formula & symmetry & system & functional & result \\
\hline
Al$_4$O$_9$Sc$_2$ & P$\bar{3}$c1 & neutral O vacancy & ML-r2SCAN & change of the net moment by a vacancy -0.001 μB \\
SnZnZr$_4$ & C2/m & - & ML-r2SCAN & elastic constant (C44) 73.9 GPa \\
AuCrPd$_2$Sc$_4$ & R$\bar{3}$m & - & ML-r2SCAN & formation energy with spin-orbit coupling -0.62 eV/atom \\
AuCu$_2$In$_3$O$_3$ & P$\bar{6}$ & - & ML-r2SCAN & reflectance (650 nm) 35.0 % \\